Estimates from a network trained on simulations for materials that may not exist (not calculations)

crystal, space group, theory, result
"cubic cadmium selenide (100)/potassium magnesium hydride (100) heterojunction, lattice match 3", -, ML-r²SCAN+rVV10 with HSE06 band edges, valence offset (film less substrate) 0.52 eV
CrSi2O7, Ima2, ML-r²SCAN+U, shear modulus 19.1 GPa